Surrogate-model predictions

compound & method & remark & ideal work of separation (W$_{sep}$) [J/m^2] \\
\hline
film of orthorhombic Si$_2$N$_2$O(110) on tetragonal HfO$_2$(001) & estimated r2SCAN+rVV10 & - & 2.8 \\
P4/mbm Hf3Ge2(100) on P4132 Nb3Al2C(100) & estimated r2SCAN+rVV10 & - & 4.7 \\
film of cubic TiIr$_3$(100) on cubic Ir$_3$Ge$_7$(100) & estimated r2SCAN+rVV10 & - & 4.1 \\
film of cubic Al(100) on hexagonal CdBr$_2$(0001) [4H polytype] & estimated r2SCAN+rVV10 & this method failed a lab check: work of separation & 0.2 \\
film of hexagonal LaZn$_5$(0001) on hexagonal LiO(0001) & estimated r2SCAN+rVV10 & this method failed a lab check: work of separation & 1.6 \\
P63/mmc NiAs(10-10) on R-3m Bi2Te2S(0001) & estimated r2SCAN+rVV10 & this method failed a lab check: work of separation & 0.3 \\
film of cubic V$_3$Sn(100) on monoclinic InNbO$_4$(010) & estimated r2SCAN+rVV10 & this method failed a lab check: work of separation & 2.6 \\
film of cubic VTc(110) on cubic NbO(100) & estimated r2SCAN+rVV10 & - & 4.7 \\
film of hexagonal Nb$_3$Te$_4$(10$\bar{1}$0) on tetragonal W$_2$B(101) & estimated r2SCAN+rVV10 & - & 2.5 \\
film of hexagonal Ti$_5$Si$_3$(10$\bar{1}$0) on cubic KCl(110) & estimated r2SCAN+rVV10 & this method failed a lab check: work of separation & 0.7 \\
film of tetragonal NbP(001) on tetragonal FeF$_2$(001) & estimated r2SCAN+rVV10 & this method failed a lab check: work of separation & 2.5 \\
Pnnm PtGe2(110) on F-43m VFeSb(100) & estimated r2SCAN+rVV10 & this method failed a lab check: work of separation & 2.3 \\
film of cubic Ti$_3$InN(100) on cubic KBr(100) & estimated r2SCAN+rVV10 & this method failed a lab check: work of separation & 0.3 \\
film of cubic Ir(111) on hexagonal WC(10$\bar{1}$1) & estimated r2SCAN+rVV10 & - & 5.1 \\
film of tetragonal TiGa$_3$(001) on cubic PbSe(100) & estimated r2SCAN+rVV10 & this method failed a lab check: work of separation & 1.4 \\
Pm-3m YZn(100) on R-3m Sr2NI(0001) & estimated r2SCAN+rVV10 & this method failed a lab check: work of separation & 0.6 \\